ScCoRhSb in F-43m by ML-r²SCAN => elastic stiffness C11 213 GPa
ScSrPd5Si2 in P4/mmm by ML-r²SCAN => imaginary part of the interband dielectric function at 1 eV 33.6
Mg3Se4 in C2/m by ML-r2SCAN+rVV10 => elastic stiffness C44 30.3 GPa
Sr4Ag8Pd3Pt3 in R3m by ML-r²SCAN => maximum plasma energy ħω_p 3.62 eV